# Values estimated by a neural network for possibly hypothetical materials (not simulated directly)

Ca2Ti7O16 [R-3], migration of the calcium vacancy, ion charge: 2, path: the easiest
functional: ML-r2SCAN on a learned potential's paths
migration energy: 1.22 eV

CaNi2Ga(PO4)3 [Imma], diffusion of interstitial calcium, ion charge: 2, path: the easiest
functional: ML-r2SCAN+U on a learned potential's paths
migration energy: 0.66 eV

GaAl3N4 [P-43m], migration of the aluminum vacancy, ion charge: 3, path: the easiest
functional: ML-r2SCAN on a learned potential's paths
migration energy: 2.41 eV

BeGeN2 [Pna21], Be migration by the interstitial mechanism, charge: 2, path: the easiest
functional: ML-r2SCAN on a learned potential's paths
migration energy: 0.93 eV

CsCl-type YPd, diffusion of interstitial yttrium, path: the easiest
functional: ML-r2SCAN on a learned potential's paths
migration energy: 0.48 eV

MnSiO3 [C2/c], Si migration by the interstitial mechanism, charge: 3, path: the easiest
functional: ML-HSE06 on a learned potential's paths
migration energy: 1.42 eV

NiTi7 [Fm-3m], migration of the titanium vacancy, path: the easiest
functional: ML-r2SCAN on a learned potential's paths
migration energy: 0.39 eV

fluorite-type AuIn2, diffusion of interstitial indium, path: the easiest
functional: ML-r2SCAN on a learned potential's paths
migration energy: 0.44 eV

ZrFe [Pm-3m], Zr migration by the vacancy mechanism, path: the easiest
functional: ML-r2SCAN on a learned potential's paths
migration energy: 1.21 eV

Mg3Sc4O9 [R3], migration of the oxygen vacancy, ion charge: -2, path: the easiest
functional: ML-r2SCAN on a learned potential's paths
migration energy: 1.03 eV

LaSb3O9 [P2_1/m], migration of the lanthanum vacancy, ion charge: 3, path: the easiest
functional: ML-r2SCAN on a learned potential's paths
migration energy: 3.47 eV

CdMn3Se4 [P-43m], diffusion of interstitial selenium, path: the easiest
functional: ML-r2SCAN on a learned potential's paths
migration energy: 0.39 eV

PtAg [P2_13], diffusion of interstitial silver, path: the easiest
functional: ML-r2SCAN on a learned potential's paths
migration energy: 0.12 eV

Sr3Sc2O5S [P4/mmm], diffusion of interstitial strontium, ion charge: 2, path: the easiest
functional: ML-r2SCAN on a learned potential's paths
migration energy: 0.39 eV

CsDyHgTe3 [Cmcm], migration of the tellurium vacancy, ion charge: -2, path: the easiest
functional: ML-HSE06 on a learned potential's paths
migration energy: 1.03 eV

HfTi2 [Fd-3m], Ti migration by the vacancy mechanism, path: the easiest
functional: ML-r2SCAN on a learned potential's paths
migration energy: 0.51 eV